Approximate values from a learned model for materials that may not exist (not calculations).

ML-r2SCAN+rVV10 run on Mg(0001)/ZrSiO4(100) (remark: this method failed a lab check) finished: equilibrium contact angle = 75 deg